Estimated by a model fitted to DFT

[ML-predicted HSE06] α-Al2O3, nearest-neighbour configuration of the Mg-on-Al substitution and the Fe-on-Al substitution (remark: shallow levels aren't counted): ε(-2/-3) measured down from the conduction band edge = 0.12 eV
[ML-estimated HSE06] C-type Y2O3, Zr_Y-C_i complex (remark: shallow levels aren't counted): CBM-referenced depth of ε(+2/+1) = 3.18 eV
[surrogate HSE06] rutile GeO2 [P42/mnm], Y substituting for Ge with one F atom in place of a host O atom as its nearest neighbour (remark: shallow levels aren't counted): CBM-referenced depth of ε(+1/0) = 3.41 eV
[surrogate HSE06] anatase TiO2 [I41/amd], Y on the Ti sublattice with Mn at a site normally held by Ti as its nearest neighbour (remark: shallow levels aren't counted): depth of the +1/0 level below the CBM = 2.59 eV